Crystal & Symmetry & Case & Theory & Remark & Result \\
\hline
CaLaSi4 & I-4m2 & - & ML-r²SCAN & - & unscreened plasma energy of free electrons 4.00 eV \\
cubic Fr$_{2}$NaLuCl$_{6}$ & Fm$\bar{3}$m & - & ML-r²SCAN+rVV10 & - & distance to the next valence band 0.000 eV \\
hexagonal PbI$_{2}$(0001) [4H polytype] covered by rhombohedral Al$_{2}$O$_{3}$(11$\bar{2}$3) & - & - & ML-r²SCAN+rVV10 & - & shortest distance across 3.02 Å \\
tetragonal SnTa$_{2}$O$_{6}$ & P4 & - & ML-r²SCAN & - & distance to the next conduction band 0.05 eV \\
monoclinic Ba$_{2}$SiGa$_{2}$ & C2/m & - & ML-r²SCAN & - & elastic constant (C66) 24.7 GPa \\
tetragonal Fe$_{4}$Pd$_{15}$Sb & P4/mmm & - & ML-r²SCAN & - & lowest plasma frequency 2.35 eV \\
orthorhombic Tm$_{3}$B$_{5}$O$_{12}$ & Pmna & point defect $\mathrm{Mg_{Tm}}$, in the growth that favours it most & ML-r²SCAN with HSE06 band edges & further charges may be stable & formation energy with Fermi level at valence band top (charge -1) 3.11 eV \\
Ce2TaTi16PtN17 & P4/mmm & - & ML-r²SCAN & - & interband ε2 (1 eV) 39.0 \\